These calculated values have been blurred a little, so none is exact

Crystal; Space group; Case; Functional; Result
rhombohedral LaAlO3; R-3c; Ca on the La site paired with an O vacancy; approximate HSE06; +1/0 charge-state transition energy above the VBM 3.49 eV
zinc-blende GaAs; -; nearest-neighbor pair of substitutional Ga on the As sublattice and a Be atom occupying a Ga site; approximate HSE06; energy of the +1/0 transition above the valence band top 0.47 eV
wurtzite GaN; -; 1NN complex of the Ca-on-Ga substitution with Be substituting for Ga; approximate HSE06; (-1/-2) level measured from the valence band maximum 1.85 eV
wurtzite AlN; -; substitutional sulfur on the nitrogen sublattice paired with a Ti_Al substitution; approximate HSE06; position of the +1/0 level above the VBM 4.19 eV